# Properties predicted by machine learning

Q: What does ML-r2SCAN+rVV10 give for O9V2(010) in C2/c?
A: The average surface stress (fxx + fyy)/2 (positive in tension) is 0.07 N/m.

Task: estimate the ML-DFT-r2SCAN result for Ag6Au17Co in Immm.
Answer: maximum atomic magnetic moment μ_max 2.19 Bohr magnetons